Estimated by a model fitted to DFT

We ran surrogate HSE06 on a defect pair of Cr at an interstitial site and H at an interstitial site (Cr_i–H_i) in sphalerite-type cadmium telluride (remark: shallow levels aren't counted) and found that its E_CBM - E(2+/3+) is 1.5 eV.